{"compound": "La2Zn2Ga", "space_group": "Cmmm", "method": "ML-r2SCAN meta-GGA", "plasma frequency ωp [eV]": 3.91}